Estimates, from a fitted model

Columns: ML-estimated band-gap energy [eV]; ML-estimated zero-frequency dielectric constant; ML-estimated formation energy [eV atom⁻¹]; ML-estimated atomic volume [Å^3]; ML-estimated room-temperature thermal conductivity [W/(m K)]
AgBiO$_2$ (silver bismuth oxide): 2.1 18.5 -0.8 17.52 1.8
Rb$_{1.54}$Cu$_{0.98}$Ti$_{7.02}$O$_{16}$ (rubidium copper titanium oxide) (I4/m): 2.3 27.0 -3.0 12.36 2.3
Al0.64In0.13Rh0.138Ga0.092N: 3.1 11.6 -1.1 11.12 9
Cmcm Cs19Hg7H19C4S19N4: 2.6 8.8 -0.64 24.9 0.47
ZnSiAg$_2$Te$_4$: 1.6 10.4 -0.24 29.0 0.69
Y$_2$CuGe$_4$O$_{12}$: 3.5 9.3 -2.4 13.22 3.8
Al$_{0.64}$Co$_{0.0013}$In$_{0.1287}$Ga$_{0.23}$N: 4.1 10.0 -1.2 11.25 13
AlV$_2$BiO$_8$ (aluminum vanadium bismuth oxide): 2.4 25.1 -2.4 12.80 2.1
RbFe$_2$Sb$_2$ (rubidium iron antimonide): 0.34 15.1 -0.21 25.4 2.2
Yb$_{0.94}$Tm$_{0.06}$AgO$_2$ (ytterbium thulium silver oxide): 3.5 12.6 -2.4 15.16 3.2
Cd$_2$Hg$_2$ZnTe$_5$ (cadmium mercury zinc telluride): 0.74 14.0 -0.37 32.3 0.79
PdK₂I₆: 1.1 9.0 -0.8 38.0 0.69
BaCe$_{0.9}$Sm$_{0.1}$Sn$_2$Se$_6$: 1.1 20.5 -1.3 28.1 0.47
Ga$_{0.99}$Hg$_{0.02}$Sb$_{0.98}$Te$_{0.01}$: 0.65 16.2 -0.20 28.6 13
Nd2MoO6: 3.4 15.8 -3.1 14.02 2.5
In$_{0.65}$Ga$_{0.35}$P (indium gallium phosphide): 1.8 12.2 -0.41 23.5 15